Machine-learning estimates, not calculations

monoclinic HfO2 (space group P21/c, #14), B-on-Hf substitution complexed with an Al-on-Hf substitution (BHf–AlHf)
functional: ML-predicted DFT-HSE06
remark: shallow levels aren't counted
transition level ε(-3/-4) measured from the VBM: 5.55 eV

InGaZnO4 (space group P2/m, #10), Nb-on-Zn substitution complexed with an As-on-In substitution (NbZn–AsIn), ordered alloy
functional: ML-predicted DFT-HSE06
remark: shallow levels aren't counted
transition level ε(+3/+2) measured from the VBM: 2.18 eV

3C-SiC (space group F-43m, #216), F in an interstitial position complexed with F in an interstitial position (F_i–F_i)
functional: ML-predicted DFT-HSE06
remark: shallow levels aren't counted
transition level ε(+2/0) measured from the VBM: 0.53 eV

zinc blende GaP, P monovacancy complexed with a W-on-Ga substitution (VP–WGa)
functional: ML-estimated DFT-HSE06
remark: shallow levels aren't counted
transition level ε(+1/0) measured from the VBM: 0.81 eV

monoclinic ZrO2, Sn-on-Zr substitution complexed with a Se-on-O substitution (SnZr–SeO)
functional: surrogate DFT-HSE06
remark: shallow levels aren't counted
transition level ε(+2/0) measured from the VBM: 1.62 eV

C (space group Fd-3m, #227), substitutional Se complexed with substitutional Be (SeC–BeC)
functional: ML-predicted DFT-HSE06
remark: shallow levels aren't counted
transition level ε(0/-1) measured from the VBM: 4.44 eV

c-Si, Mn in an interstitial position complexed with substitutional Se (Mn_i–Se_Si)
functional: surrogate DFT-HSE06
remark: shallow levels aren't counted
transition level ε(+1/0) measured from the VBM: 1.05 eV

α-Al2O3, N-on-O substitution complexed with a Ga-on-Al substitution (NO–GaAl)
functional: surrogate DFT-HSE06
remark: shallow levels aren't counted
transition level ε(-1/-3) measured from the VBM: 8.05 eV

sinoite (Si2N2O), Fe-on-Si substitution complexed with a C-on-O substitution (FeSi–CO)
functional: estimated DFT-HSE06
remark: shallow levels aren't counted
transition level ε(+1/0) measured from the VBM: 0.88 eV

h-BN (space group P63/mmc, #194), Mg-on-B substitution complexed with a Li-on-B substitution (MgB–LiB)
functional: ML-estimated DFT-HSE06
remark: shallow levels aren't counted
transition level ε(0/-1) measured from the VBM: 2.24 eV

alpha-quartz GeO2 (space group P3121), Lu on Ge's site next to Y on Ge's site
functional: ML-estimated DFT-HSE06
remark: shallow levels aren't counted
transition level ε(-1/-2) measured from the VBM: 3.1 eV

CuAu-I ordered In0.5Ga0.5As (space group P-4m2, #115), Fe in an interstitial position complexed with an As monovacancy (Fe_i–V_As), ordered alloy
functional: ML-estimated DFT-HSE06
remark: shallow levels aren't counted
transition level ε(+2/+1) measured from the VBM: 0.2 eV

α-GaN, Sc-on-Ga substitution complexed with an As-on-Ga substitution (ScGa–AsGa)
functional: surrogate DFT-HSE06
remark: shallow levels aren't counted
transition level ε(+2/0) measured from the VBM: 2.46 eV

wurtzite AlN, Be in an interstitial position complexed with an As-on-Al substitution (Be_i–As_Al)
functional: ML-predicted DFT-HSE06
remark: shallow levels aren't counted
transition level ε(+4/+2) measured from the VBM: 1.64 eV

ordered Hf0.5Zr0.5O2 (space group Pc, #7), K in an interstitial position complexed with a C-on-O substitution (K_i–C_O), ordered alloy
functional: estimated DFT-HSE06
remark: shallow levels aren't counted
transition level ε(-1/-3) measured from the VBM: 5.54 eV

2H-WS2 (space group P63/mmc, #194), Nb-on-W substitution complexed with a F-on-S substitution (NbW–FS)
functional: surrogate DFT-HSE06
remark: shallow levels aren't counted
transition level ε(0/-1) measured from the VBM: 1.24 eV

bixbyite Sc2O3, Zn-on-Sc substitution complexed with a C-on-O substitution (ZnSc–CO)
functional: ML-DFT-HSE06
remark: shallow levels aren't counted
transition level ε(-2/-3) measured from the VBM: 3.93 eV

cubic In2O3, O interstitial complexed with an As-on-O substitution (O_i–As_O)
functional: ML-DFT-HSE06
remark: shallow levels aren't counted
transition level ε(+3/+1) measured from the VBM: 1.75 eV

beta-Ga2O3, Cl in an interstitial position complexed with a Sc-on-Ga substitution (Cl_i–Sc_Ga)
functional: ML-DFT-HSE06
remark: shallow levels aren't counted
transition level ε(+1/0) measured from the VBM: 2.68 eV

zinc blende GaAs, As monovacancy complexed with a K-on-Ga substitution (VAs–KGa)
functional: ML-predicted DFT-HSE06
remark: shallow levels aren't counted
transition level ε(+1/-1) measured from the VBM: 0.61 eV

low quartz (SiO2), K in an interstitial position complexed with F in an interstitial position (K_i–F_i)
functional: surrogate DFT-HSE06
remark: shallow levels aren't counted
transition level ε(0/-2) measured from the VBM: 7.41 eV

cubic Y2O3 (space group Ia-3), interstitial Ni next to interstitial Ni
functional: ML-DFT-HSE06
remark: shallow levels aren't counted
transition level ε(+3/+2) measured from the VBM: 1.44 eV